# Learned estimates of DFT results for known or invented materials (not calculations)

| Compound | Space group | Case | Method | Surface energy [J m-2] |
|---|---|---|---|---|
| Nb2PdCu | P4/mmm, No. 123 | (110)-oriented surface | ML-r²SCAN | 2.13 |
| PrBi3Te6 | P21/m, No. 11 | (001)-oriented surface | ML-r2SCAN+rVV10 | 0.34 |
| BaInGe | P63/mmc, No. 194 | (10-11)-oriented surface | ML-PBEsol | 0.59 |
| MgCd2Te3 | Cmc21, No. 36 | (100)-oriented surface | ML-r2SCAN+rVV10 | 0.33 |
| Zr4Ta8Si2GeTe12 | P31m, No. 157 | (10-10)-oriented surface | ML-r2SCAN+rVV10 | 0.88 |
| Co2W3C3 | R-3m, No. 166 | (10-14)-oriented surface | ML-r²SCAN | 2.25 |
| Ca6Mg2Rh | P-31m, No. 162 | (2-1-12)-oriented surface | ML-r²SCAN | 0.55 |
| Sn4Bi2Sb | R-3m | (11-26) surface | ML-r2SCAN+rVV10 | 0.55 |